Approximate values from a learned model for real and hypothetical materials:

[ML-hybrid DFT (HSE06)] ReRaH9 (P63/mmc, No. 194): predicted least direct gap = 5.4 eV
[ML-r2SCANh] Hf2Ba3O7 (I4/mmm, No. 139): predicted least direct gap = 5.2 eV
[ML-r2SCAN+rVV10] As2H3KN4O4 (P21/c, No. 14): predicted least direct gap = 4.4 eV
[ML-r2SCAN+rVV10] MoNO2F5 (P1, No. 1): predicted least direct gap = 3.0 eV
[ML-DFT (r2SCAN)] lithium bromide (Fm-3m, No. 225): predicted least direct gap = 5.9 eV
[ML-hybrid DFT (HSE06)] P2C10SeN2F16 (P1): predicted least direct gap = 3.8 eV
[ML-hybrid DFT (HSE06)] NbLu2YCa2O9 (Pc, No. 7): predicted least direct gap = 5.1 eV
[ML-hybrid DFT (HSE06)] LaLiOS (R3m, No. 160): predicted least direct gap = 4.5 eV
[ML-hybrid DFT (HSE06)] Mo2La5O12 (P312, No. 149): predicted least direct gap = 1.5 eV
[ML-r2SCAN+rVV10] Ce2Rb2TeS3 (R-3m, No. 166): predicted least direct gap = 0.7 eV
[ML-r2SCAN+rVV10] AgSbSe3 (C2): predicted least direct gap = 0.7 eV
[ML-hybrid DFT (HSE06)] FeSi16H12 (C2/m, No. 12): predicted least direct gap = 2.1 eV
[ML-r2SCAN+rVV10] Th2Be3SnTe9 (P1): predicted least direct gap = 0.7 eV
[ML-r2SCAN+rVV10] Sr6N3HI2 (P-3m1, No. 164): predicted least direct gap = 2.3 eV
[ML-hybrid DFT (HSE06)] CdCa2BaO4 (Pc, No. 7): predicted least direct gap = 3.7 eV
[ML-r2SCAN+rVV10] Y3Li6Rb2CsCl18 (P21/c, No. 14): predicted least direct gap = 5.4 eV